FeRu4Ga3 (I4/mmm, #139), neutral Fe vacancy, Fe-rich growth conditions
functional: ML-DFT-r2SCAN
defect formation energy: 2.26 eV

La2MnVO6 (P2_1/c, #14), neutral O vacancy, O-rich growth conditions
functional: ML-DFT-r2SCAN
defect formation energy: 5.08 eV

KHoBeF6 (P21/m), neutral F vacancy, F-rich
functional: ML-DFT-r2SCAN
defect formation energy: 6.92 eV

Hf4PdPt3O16 (Fm-3m, #225), neutral O vacancy, O-rich growth conditions
functional: ML-DFT-r2SCAN
defect formation energy: 2.49 eV

SmOs2 (P6_3/mmc, #194), neutral Sm vacancy, Sm-rich growth conditions
functional: ML-DFT-r2SCAN
defect formation energy: 3.46 eV

NiSc2O(BO3)2 (R-3c), neutral B vacancy, B-rich
functional: ML-DFT-r2SCAN
defect formation energy: 9.39 eV

Ra2SbI (R-3m, #166), neutral I vacancy, I-rich growth conditions
functional: ML-r2SCAN+rVV10
defect formation energy: 3.93 eV

TiCu6Zn (C2/m), neutral Ti vacancy, Ti-rich
functional: ML-DFT-r2SCAN
defect formation energy: 1.95 eV

Mg5PtV12O36 (P-1, #2), neutral O vacancy, O-rich growth conditions
functional: ML-DFT-r2SCAN
defect formation energy: 2.66 eV

YHf3N4 (C2/m), neutral N vacancy, N-rich
functional: ML-DFT-r2SCAN
defect formation energy: 3.86 eV

ThCr4C4 (I4/m, #87), neutral C vacancy, C-rich growth conditions
functional: ML-DFT-r2SCAN
defect formation energy: 1.76 eV

Zr2Re7As14 (Ama2), neutral As vacancy, As-rich
functional: ML-DFT-r2SCAN
defect formation energy: 2.17 eV

Ca3Ga2N4 (C2/c, #15), neutral Ga vacancy, Ga-rich growth conditions
functional: ML-DFT-r2SCAN
defect formation energy: 4.79 eV

Ba2FeIrO6 (P-1), neutral O vacancy, O-rich
functional: ML-DFT-r2SCAN
defect formation energy: 3.05 eV

ordered Mg0.5Hg0.5S (R3m, #160), neutral S vacancy, S-rich growth conditions
functional: ML-DFT-r2SCAN
defect formation energy: 1.75 eV

ZrTa5N5 (I4/mmm, #139), neutral N vacancy, N-rich growth conditions
functional: ML-DFT-r2SCAN
defect formation energy: 1.66 eV